Estimates, from a fitted model

ML-estimated transverse velocity [km/s]
NbYSb, 2.5
Ag2S0.94Se0.06, 1.1
RhV0.85P0.15O4, 3.2
In2CS, 2.6
Zr3GeC2, 4.2
SnCuHoSe3, 2.0
Cd3Cr2Si3S12, 2.6
V2CuC, 3.4
Tl0.6Ag0.4InTe2, 1.4
silver hydride (Fm-3m, #225), 1.6
Ca2Ti3Si2Ge2, 3.7
cesium hexachloroniobate(V), 1.4
strontium scandate, 4.3
HoCoSb, 2.4
Pr0.75Tm0.25, 1.6
Mn2Tb0.04La0.96O, 2.6